About these data: all values are estimated by a machine-learned model of the named method and are neither calculated nor measured. Some random noise has been added.

We consider Bi on B's site next to interstitial N in h-BN (P63/mmc), for which the ML-predicted HSE06 hybrid DFT binding energy (positive if they attract) (between neutral defects) is 2.2 eV.
For an overlayer of Pb(001) on RhSi(110) with a sheet density of 1.2e15 B atoms per cm² at the buried interface (remark: not checked against measurements), the relaxed separation work at the ML-predicted r2SCAN meta-GGA level of theory is about 0.71 J/m^2.
Checked the ML-predicted r2SCAN+rVV10 work of separation for the Cr(110)/YOF(0001) interface after the addition of F impurities at 3.0e14 cm⁻² (remark: this method failed a lab check: a work of adhesion's change between two substrates) and got about 0.5 J/m^2.
In the case of a dopant-vacancy complex of composition Se2SV in Si (remark: all defects neutral), the total vacancy-dopant binding energy from ML-predicted HSE06 hybrid DFT is 8.2 eV.
This section concerns the Nb(110)-on-MgO(001) interface carrying an amount of B equivalent to 1/4 ML (remark: this method failed a lab check: a work of adhesion's change between two substrates), whose relaxed film-substrate work of separation in ML-predicted r2SCAN+rVV10 is about 1.17 J/m^2.
Checked the ML-predicted r2SCAN meta-GGA segregation energy (final minus initial energy as the dopant leaves the semiconductor interior for the best interface site) for an extra Cl atom between lattice sites at the interface between a-Y<sub>0.8</sub>Sr<sub>0.2</sub>O<sub>1.4</sub> and Si(001) (remark: an idealized interface; a learned potential made the glass) and got -5.0 eV.
When Au(001) on bixbyite-structured In<sub>2</sub>O<sub>3</sub>(110) with an amount of B equivalent to 0.56 ML between them (remark: this method failed a lab check: a work of adhesion's change between two substrates) is treated with ML-predicted r2SCAN+rVV10, the work of separation (relaxed, with the impurity staying on whichever surface gives the lower energy) is 1.6 J/m^2.
Here the relaxed work of separation (impurity left on the energetically preferred surface) for Sn(100) deposited over 5.1e14 atoms/cm² of F on KCl(001) (remark: not checked against measurements) is given by ML-predicted r2SCAN meta-GGA as 0.2 J/m^2.
The ML-predicted r2SCAN meta-GGA interface segregation energy (referenced to the dopant inside the semiconductor, negative if the best interface site attracts it) for an extra vanadium atom between lattice sites at the interface of Cr (bcc) on Ge(111) (remark: an idealized interface) is -2.91 eV.
The entry for Br on N's site next to Zr on Si's site in beta-Si3N4 (P63/m) records the ML-predicted HSE06 hybrid DFT binding energy (positive if they attract) (between neutral defects) as 2.5 eV.
